1. trigonal Ga<sub>2</sub>Si<sub>7</sub>Pd<sub>7</sub>S<sub>24</sub> (0001) surface (P3<sub>2</sub>21), from the bulk band edges: ML-HSE06 EA 4.65 eV